All results below come from a machine-learned surrogate that estimates what the named method would give; none is a calculation or measurement. Some random noise has been added.

Our ML-estimated r2SCAN estimate of the relaxed adhesion energy (work per area to split the interface, minimized over which surface keeps the impurity) for Pb(111) deposited over Mn at a coverage of 1/3 ML on La2SiO5(100) (remark: not checked against measurements) is 0.3 J m-2.
ML-estimated r²SCAN+rVV10 relaxed separation work (lower of the values for leaving the impurity on the film or on the substrate) for Rh(001) in contact with CaF2(111) across an interface containing Cl at a dose of 8.9e14 cm^-2 (remark: this method failed a lab check: a work of adhesion's change between two substrates): about 0.42 J m-2.
In ML-estimated HSE06, the binding energy (positive if they attract) (between neutral defects) associated with Zr on Ge's site next to interstitial Au in zinc-blende SiGe (F-43m, an ordered alloy) is about 2.98 eV.
Turning to one Ag atom in an interstitial position at the plane of contact between CuS2 and Si(110) (remark: an idealized interface), the ML-estimated r2SCAN minimum segregation energy (interface minus semiconductor interior, at the most favourable site) amounts to -2.6 eV.
ML-estimated r2SCAN puts the relaxed work of separation for the Sr(111)/N-terminated Ta2N(-12-11) interface after the addition of 8.8e14 Al atoms per square centimetre (remark: not checked against measurements) at about 1.94 J m-2.
Entry for the vacancy-centred Se2GaV cluster in diamond-cubic Ge (Fd-3m) (remark: all defects neutral): ML-estimated HSE06 total vacancy-dopant binding energy = 4.9 eV.
Within ML-estimated HSE06, the binding energy of the complex for neutral pair from neutral constituents (positive = bound) for Y on Mo's site next to interstitial Nb in 2H-MoS2 (P63/mmc) comes to 2.1 eV.
We consider Au(001) in contact with VN(110) across an interface containing a sheet density of 5.6e14 O atoms per cm² (remark: not checked against measurements), for which the ML-estimated r2SCAN relaxed adhesion energy (work per area to split the interface, minimized over which surface keeps the impurity) is 0.4 J m-2.
ML-estimated HSE06 predicts the pairing energy (energy cost of separating the pair) for neutral defects for Li on Ge's site next to vanadium on Ge's site in zinc-blende SiGe (F-43m, an ordered alloy) to be 1.82 eV.
Q: What is the ML-estimated HSE06 complex binding energy for neutral pair from neutral constituents (positive means attraction) for Mo on Cd's site next to S on Te's site in zinc-blende CdTe (F-43m)? A: 0.2 eV.
Property: binding energy (positive if they attract) (between neutral defects); system: a Pd–Co defect pair (Pd$_{\mathrm{Si}}$–Co$_{\mathrm{Si}}$) in diamond cubic Si (Fd-3m); ML-estimated HSE06 value: about 0.32 eV.
We consider the S_Si substitutional defect sitting between the CoSi2 film and the Si(110) surface (remark: an idealized interface), for which the ML-estimated r2SCAN segregation energy (final minus initial energy as the dopant leaves the semiconductor interior for the best interface site) is about -1.6 eV.
The segregation energy (negative when the best interface site is more stable than a site inside the semiconductor) for one Ru atom in an interstitial position at the interface of Pt3Si (cementite type) on Ge(111) (remark: an idealized interface), according to ML-estimated r2SCAN, is -3.44 eV.
ML-estimated HSE06 puts the association energy (neutral defects, positive means attraction) for Sc replacing Si neighboring an O vacancy defect in hafnon (hafnium silicate) at 4.49 eV.
